| Compound | Symmetry | System | Theory | Result |
|---|---|---|---|---|
| ZnSrGaCa | #216 | - | ML-DFT-r2SCAN | visible transmittance T_vis at a film thickness of 10 nm 31.0 % |
| PtSb4 | #125 | - | ML-r2SCAN+rVV10 | visible transmittance T_vis at a film thickness of 10 nm 14.2 % |
| BaMg2H6 | #123 | at 300 K | ML-DFT-r2SCAN | phonon frequency at which cumulative κ_lat reaches 90% of the total 202 cm^-1 |
| Ba3CeRuO6 | #167 | - | ML-DFT-r2SCAN | Young modulus 123 GPa |
| CsErSe2 | R-3m | - | ML-r2SCAN+rVV10 | ⟨ωph⟩ 108 cm^-1 |
| InCrSbF6 | #143 | - | ML-r2SCAN+U+rVV10 and HSE06 | electronic part of the polarisability (αel) 14.9 Å³ per formula unit |
| SrMgBe2Ge | #44 | - | ML-DFT-r2SCAN | interband part of Im ε(ω) at a photon energy of 0.5 eV 19.0 |
| YAu6Al5 | #65 | - | ML-DFT-r2SCAN | elastic stiffness C33 151 GPa |
| Zr2PdMn3 | #115 | - | ML-DFT-r2SCAN | C_abs/V of a small sphere in water (400–700 nm) 15.1 μm²/μm³ |
| NiRu3Al4 | #123 | - | ML-DFT-r2SCAN | D(EF) 0.574 per eV per atom |
| Na2LiGaP4O14 | #7 | at 300 K | ML-DFT-r2SCAN | % of heat-carrying phonon scattering from 4ph processes 22.9 |
| K5At4Br | #139 | - | ML-r2SCAN+rVV10 | effective hole mass along the crystallographic c axis 4.2 mₑ |